Si10H22N4S2 (P21/c)
functional: ML-r²SCAN+rVV10
hole effective mass: 3.9 mₑ

amorphous SiO2-P2O5-TiO2-B2O3 (14.1 mol% P2O5, 10.6 mol% TiO2 and 3.5 mol% B2O3, balance SiO2)
functional: ML-r²SCAN with HSE06's shift
remark: a learned potential made the glass; this method failed a lab check
predicted Tauc-plot optical bandgap: 4.74 eV

Na2HgSiS4 (Pmn21), antisite Hg on the Na sublattice (Hg_Na)
functional: ML-r²SCAN with HSE06 band edges
remark: further charges may be stable
donor level (1+/0) above Ev: 2.42 eV

amorphous Si81Ge19 oxynitride with 6% N
functional: ML-r²SCAN with HSE06's shift
remark: a learned potential made the glass; this method failed a lab check
predicted Tauc-plot optical bandgap: 5.61 eV

Li2NbAsSe4 (Cmm2), neutral Li vacancy, Li-rich
functional: ML-r2SCAN
E_f: 2.33 eV

Ta5In10Si7 (P63/mcm)
functional: ML-r2SCAN
plasma frequency ωp: 2.89 eV

BiSiTe3 (P-31m), N on Te's site
functional: ML-r²SCAN+rVV10 with HSE06 band edges
remark: further charges may be stable
acceptor level (0/1-) above Ev: 0.00 eV

amorphous Si43Al42Zr15 oxide
functional: ML-r²SCAN+rVV10
remark: a learned potential made the glass
ΔEf: -3.14 eV/atom

K3NbV2B2S12 (P312)
functional: ML-HSE06
predicted band gap: 1.41 eV

I4/mmm Pa(110)/P63/mmc MoSe2(0001) interface
functional: ML-r²SCAN+rVV10
remark: this method failed a lab check
work of separation (WoS): 1.19 J/m²

PdPo7O16 (P31m)
functional: ML-r2SCAN
hole effective mass: 4.2 mₑ

CaCu2Al4 (Pnma)
functional: ML-r2SCAN
shear modulus μ: 55 GPa

Ca3BSbN2 (P212121), neutral N vacancy defect (Vac_N), μ_N at the N-rich limit
functional: ML-r²SCAN+rVV10
E_f: 4.13 eV

Y2Sr3 (Cmcm), (010) surface
functional: ML-r2SCAN
WF: 2.66 eV

YbTi4Al8 (I4/mmm)
functional: ML-r2SCAN
E_form: -0.42 eV/atom

Fe(110)–ML SnSe2 interface
functional: ML-r²SCAN+rVV10
unrelaxed interfacial cleavage energy: 5.06 J/m²

(010)-oriented NiInHfS3 surface (P-1)
functional: ML-RPBE
energy of oxygen adsorption with the revised Perdew–Burke–Ernzerhof (RPBE) functional: 1.26 eV

(001)-oriented Rb2F13 surface (P-1), from the bulk band edges
functional: ML-r2SCAN
ionization energy: 8.06 eV

Ag3CdAl2 (P3m1)
functional: ML-r2SCAN
E_form: 0.00 eV/atom

Mo3BN5 (Pbam)
functional: ML-r2SCAN
E_form: -0.63 eV/atom

CuPd(110) in contact with HfO2(111) (baddeleyite structure)
functional: ML-r²SCAN+rVV10
remark: this method failed a lab check
interfacial cleavage energy: 1.26 J/m²

C4H4BrN2O3K (P21/c)
functional: ML-r²SCAN+rVV10
conduction-band effective mass: 9.6 mₑ

AgHg2AlS4 (I-42m), substitutional Si impurity at the Al site (Si_Al)
functional: ML-HSE06
remark: further charges may be stable
donor level (1+/0) above Ev: 1.55 eV

Na2MoF5 (C2/c)
functional: ML-r²SCAN+U
conduction-band effective mass: 0.83 mₑ

SnGeF4 (Aem2), F vacancy
functional: ML-HSE06
remark: further charges may be stable
donor level (1+/0) above Ev: 2.94 eV

Al8NiRu (Cm)
functional: ML-r2SCAN
remark: without LO-TO splitting
highest Γ-point phonon frequency: 430 1/cm

Mg(10-10)–ML GaTe interface
functional: ML-r²SCAN+rVV10 with HSE06 band edges
remark: this method failed a lab check
Schottky barrier Φn: 0.38 eV

amorphous Al0.46Hf0.4Si0.14OxNy (N/(N+O) = 0.5)
functional: ML-r²SCAN with HSE06's shift
remark: a learned potential made the glass; this method failed a lab check
predicted Tauc-plot optical bandgap: 3.87 eV

amorphous Fe84La16 oxynitride with 17% N
functional: ML-r2SCAN
remark: a learned potential made the glass
static relative permittivity: 17.8

KTa0.5Nb0.5O3/La0.5Bi0.5Al0.25Sc0.75O3 heterojunction grown on KSbO3(001)
functional: an ML model of a dielectric-dependent hybrid with spin–orbit coupling
remark: this method failed a lab check
valence band step from the second layer to the first layer: -0.89 eV

Ba2LiSc2AgSe6 (Cm)
functional: ML-r2SCAN
static dielectric constant ε0: 20.1

BeTe(001) contacted by Sc3RuC4
functional: ML-r²SCAN with HSE06 band edges
remark: this method failed a lab check
Schottky barrier Φn: 1.15 eV